According to ML-r²SCAN+U+rVV10, Cs2CoO2 (I4/mmm) has a hole mass of 11 m_e.

According to ML-HSE, BaMgCa<sub>2</sub>F<sub>8</sub>(011) surface (P2/m) (from the bulk band edges) has an ionization energy of 9.2 eV.

At the ML-r²SCAN+rVV10 level, Ac<sub>2</sub>MgThS<sub>6</sub>(11-2) surface (P2<sub>1</sub>/c) shows an ionization energy of 5.8 eV.

According to ML-r²SCAN, Ca2Al3GaGeAu3 (F-43m) has a plasma frequency of 5.3 eV.

According to ML-r²SCAN, Ti5Co2Al (I4/mcm) has a plasma frequency of 2.0 eV.

At the ML-r²SCAN level, K<sub>3</sub>Sc<sub>2</sub>(PO<sub>4</sub>)<sub>3</sub> (Pna2<sub>1</sub>) shows a predicted band gap of 5.2 eV.

According to ML-HSE, Cs<sub>3</sub>TaO<sub>4</sub> (Pmn2<sub>1</sub>) has an electronic permittivity of 2.7.

According to ML-r²SCAN, Zr<sub>2</sub>Ti<sub>2</sub>AlB<sub>7</sub> (I4/mmm) has a phonon-limited resistivity at 300 K of 15 μΩ cm.

According to ML-r²SCAN+rVV10, the neutral V<sub>O</sub> defect in BaCu<sub>2</sub>O<sub>2</sub> (I4<sub>1</sub>/amd) (O-rich conditions) has a formation energy of 4.2 eV.

At the ML-r²SCAN with hybrid band edges level, amorphous Lu0.8Ta0.2O1.7 on GaN (remark: a learned potential made the glass; this method failed a lab check) shows an electron barrier of 1.6 eV.

According to ML-r²SCAN, Be<sub>4</sub>CdGaTe<sub>4</sub>Se (R3m) (temperature: 300) has a mean lattice thermal conductivity with one isotope of each element at 300 K by the Boltzmann equation in r2SCAN of 14 W/(m K).

At the ML model of a dielectric-dependent hybrid + spin-orbit coupling level, PbHf0.25Ti0.75O3/AgTaO3 on K0.5Ag0.5TaO3(001) (remark: this method failed a lab check) shows a hole barrier from the first layer into the second of 0.4 eV.